Rough figures, taken from calculations and perturbed at random.

Entry for a Mo₀.₂₅W₀.₇₅S₂/PtS₂ van der Waals heterostructure: approximate r2SCAN+rVV10 with HSE06 band edges barrier height for electrons going from PtS₂ to Mo₀.₂₅W₀.₇₅S₂ = about 0.46 eV.
Within approximate HSE06, the pair binding energy (energy cost of separating the pair) for p-type limit, EF = Ev for S_As-In_Ga in zincblende gallium arsenide (F-43m) comes to about 0.15 eV.
Using approximate r2SCAN with HSE06 band edges, we find that the ΦBn for Mo on H-terminated diamond(001) (remark: this method failed its lab check) is 4.03 eV.
In the approximate r²SCAN description of Hᵢ-Al_Zn in InGaZnO₄ (IGZO) (P2/m, alloy with ordered site occupancy), the pair binding energy (energy cost of separating the pair) for (Al_Zn-Hᵢ)²⁺ formed from Al_Zn⁺ + Hᵢ⁺ is -0.59 eV.
Result for Fᵢ-B_Ge in α-germanium, approximate HSE06 level, metastable E_CBM - E(-/2-): 0.00 eV.
The table lists the approximate r²SCAN segregation energy at the most favorable site for Ru solute in Al at 750 K as -0.54 eV.
